# ML estimates for known or invented materials (not simulated directly)

## NbCoGa5 (Cmcm)
ML-r2SCAN results
K0: 126 GPa

## Sc3Ce3N2O2F20 (P-1)
ML-r2SCAN results
K0: 43.3 GPa

## Hf2ZrZn3Ir6 (P-1)
ML-r2SCAN results
K0: 222 GPa

## ZrNiRuAl (F-43m)
ML-r2SCAN results
K0: 183 GPa

## Na7SrY2Sc15GeO32 (P2/c)
ML-r2SCAN results
K0: 129 GPa

## LaPd2GeSi (I4mm)
ML-r2SCAN results
K0: 121 GPa

## Rb8Mg2Mo3W3O24 (P1)
ML-r2SCAN results
K0: 24.0 GPa

## Sc2Sn3Se2S5 (Ima2)
ML-r²SCAN+rVV10 results
K0: 48.5 GPa

## C6H4IN3 (P21/c)
ML-r2SCAN results
K0: 10.1 GPa

## Ba3V7Si5O20 (Cmc21)
ML-r²SCAN+U results
K0: 122 GPa

## Ba2AlIr3O12 (R-3m)
ML-r2SCAN results
K0: 126 GPa

## La2Ni2Al (Immm)
ML-r2SCAN results
K0: 74 GPa